Estimates, from a fitted model

For each compound: ML-estimated band gap [electron volts]; ML-estimated room-temperature thermal conductivity [W/(m K)]; ML-estimated melting temperature T_m [K]
K3Ga3Si7Se20: 2.79, 0.8, 990
BaAg(PS3)2: 2.97, 0.8, 1032
Ba5(Eu7O13)2: 3.58, 3.0, 2274
EuTbLiS3: 1.89, 1.7, 1704
CsTmZnGeS5: 3.13, 1.0, 1346
In0.36Ga0.64P: 2.09, 16, 1371
MgSe2O7: 4.93, 3.7, 769
Ba2PSbSe5: 1.71, 0.57, 1119
I4/mmm PbYO2Cl: 3.67, 2.0, 1504
NbAgGe2O7: 3.24, 1.5, 1284
Cs1.9Tl0.1PtCl6: 2.12, 0.66, 779
CuSb5S8 (#121): 1.15, 1.1, 786
LaAgBe0.25Zn0.75Sb2: 0.23, 1.4, 1285
Ho0.2Ce0.8V2BiO8: 1.88, 1.7, 1530
Sr2EuNbO6: 3.46, 2.4, 2368
NiAu2O3F2 (#157): 1.96, 4.9, 1013
Rb13Bi3P6: 0.60, 0.58, 864
K0.15Li0.85F: 12.12, 4.8, 1016
V1.92Zn0.08O5: 2.06, 3.1, 995
BaBiF5O2Pd: 2.23, 1.1, 1049
BaTlSe3: 1.45, 0.49, 1020
BaNaPS4: 3.86, 1.2, 1143
B2NiSe4: 1.22, 6.1, 1147
CeTlSe2: 1.56, 1.0, 1534